Within ML-r2SCAN, Sr10Ni2Bi2Au5 (I4/mcm, tetragonal) is found to have an unscreened plasma frequency of 1.70 eV. Within ML-r2SCAN, Zn2Si2As3P (C2, monoclinic) (temp. 300 K) is found to have a κ_lat without phonon-isotope scattering of 21.6 W m⁻¹ K⁻¹.